Estimates, from a fitted model

compound | ML-estimated longitudinal sound velocity v_L [km s⁻¹]
ZrVFe: 5.3
LuNi0.95Co0.05Sb: 4.5
TbFeC2 [Amm2, no. 38]: 6.1
Mg2GeSiAs4: 5.0
BeMgSi2P4: 7.9
Co4Sb7.17Al4.83: 5.0
YbCr6Ge6: 5.2
Cs2Er2Bi2SO10: 3.7